Zn6H8CdCl2N2 (P2_1/m), neutral vacant H site, H-rich
functional: ML-r2SCAN+rVV10
formation energy: 1.12 eV

RbAgZrTe3 (Cmcm), neutral vacant Ag site, Ag-rich
functional: ML-r2SCAN+rVV10
formation energy: 0.31 eV

BiAl3As4 (P-43m), neutral vacant As site, As-rich
functional: ML-r2SCAN+rVV10
formation energy: 2.82 eV

Y2Mn2AlIn2Ir (P4/mmm), neutral In vacancy, In-rich
functional: ML-r²SCAN
formation energy: 1.83 eV

ZrMoAl (Cm), neutral Al vacancy, Al-rich
functional: ML-r²SCAN
formation energy: 3.05 eV

SnTaNbO6 (Cc), neutral vacant Sn site, Sn-rich
functional: ML-r²SCAN
formation energy: 3.54 eV

La3Al2Ag4 (Pm-3n), neutral vacant La site, La-rich
functional: ML-r²SCAN
formation energy: 2.27 eV

CoPt2Rh (P4/mmm), neutral Co vacancy, Co-rich
functional: ML-r²SCAN
formation energy: 1.37 eV